Rough figures, taken from calculations and perturbed at random.

We report the approximate r²SCAN+rVV10 ideal work of separation (unrelaxed) for the 1L-InSe/CuZn(110) interface as about 1.0 J/m².
The approximate r2SCAN data give the work of separation W_sep without relaxation for a Mn₃Pt/a-ZrO₂ stack (remark: a learned potential made the glass) as about 2.57 J/m².
This section concerns a Mo₃Mn/a-Al₂O₃ stack (remark: a learned potential made the glass), whose work of separation W_sep without relaxation in approximate r2SCAN is about 2.13 J/m².
The approximate r2SCAN data give the work of separation W_sep without relaxation for IrMo on amorphous SiO2 (remark: a learned potential made the glass) as about 1.15 J/m².
For a crystalline Mo₃HfN₄/a-ZrO₂ stack, with 4.5 interfacial O atoms per nm² (remark: a learned potential made the glass), the work of separation W_sep without relaxation expected from approximate r2SCAN is about 3.76 J/m².
This section concerns a crystalline W₃Ir/a-HfO₂ stack, with 7 interfacial O atoms per nm² (remark: a learned potential made the glass), whose work of separation W_sep without relaxation in approximate r2SCAN is 1.84 J/m².
In the approximate r²SCAN+rVV10 description of the 1L-InSe/Mo(100) interface (remark: the sheet didn't stay whole), the ideal work of separation (unrelaxed) is about 4.72 J/m².
Based on approximate r2SCAN, the work of separation W_sep without relaxation for Ir3In on amorphous ZrO2 (remark: a learned potential made the glass) is estimated at 1.4 J/m².
